A fitted model's guesses for real and hypothetical materials (not first-principles results):

ML-r2SCAN meta-GGA run on Ca₃Ga–ZrO₂ interface (remark: a learned potential made the glass) finished: unrelaxed work of adhesion = 3.39 J/m^2
ML-r2SCAN meta-GGA run on a-SiO₂/a-HfO₂ (oxide layer: 75% Ti + 25% Tb) (remark: a learned potential made the glass; this method failed a lab check; the HfO2 is largely crystalline) finished: gate threshold voltage shift = -0.130 V
ML-r2SCAN meta-GGA run on Pt₃Ba₆Sb(001) surface in P2₁/m finished: surface energy σ = 0.38 J/m^2
ML-r2SCAN meta-GGA run on amorphous Hf49Si41Pb7Nb3 oxide (remark: a learned potential made the glass) finished: zero-frequency dielectric constant = 11.0
ML-HSE06 hybrid DFT run on GeTe₂ in I4̄2d finished: estimated electronic band gap = 0.77 eV
ML-r2SCAN meta-GGA run on LaY2O4 in Cmcm, (130) surface finished: workfunction = 2.68 eV
ML-r2SCAN meta-GGA run on Zn₂TeS in Pnma finished: estimated electronic band gap = 1.82 eV
ML-r2SCAN meta-GGA run on MgSbRu₂(221) surface in Fm3̄m finished: surface energy σ = 1.90 J/m^2
an ML model of a dielectric-dependent hybrid + SOC run on LaIn₀.₇₅Al₀.₂₅O₃/Ag₀.₅K₀.₅NbO₃ on a (001) SrTiO₃ substrate (remark: this method failed a lab check) finished: valence band discontinuity ΔE_v (positive if higher in LaAl₀.₂₅In₀.₇₅O₃) = -0.25 eV
ML-r2SCAN+rVV10 with HSE06 band edges run on tetragonal Si₃Ge(112) [diamond structure (110)] grown on orthorhombic PtO₂(100) finished: valence band discontinuity ΔE_v (positive if higher in Si₃Ge) = 0.98 eV
ML-r2SCAN meta-GGA run on Ca₃Sc₄Si₄W in Im3̄m finished: compression modulus = 68 GPa
ML-r2SCAN+rVV10 run on Ni₃Ga₂Y₁₂La₁₂Sb₁₉ in P2₁/c finished: estimated electronic band gap = 0.00 eV